Within ML-r2SCAN, glassy FeMoB (atomic ratio Fe:Mo:B = 69:8:23) (remark: a learned potential made the glass) is found to have a formation energy per atom (E_form) of 0.1 eV per atom.
Within ML-r²SCAN+rVV10, Si2As2Te glass (remark: a learned potential made the glass) is found to have a formation energy per atom (E_form) of 0.1 eV per atom.
Zr16.8Hf9.6La5.8Ti2.1O65.7 glass was studied in ML-r²SCAN+rVV10 (remark: a learned potential made the glass), where its formation energy per atom (E_form) equals -3.7 eV per atom.
Within ML-r²SCAN+rVV10, Si–Ta–O–N glass (24.6 at.% Si, 8.2 at.% Ta, 62.5 at.% O and 4.7 at.% N) (remark: a learned potential made the glass) is found to have a formation energy per atom (E_form) of -2.8 eV per atom.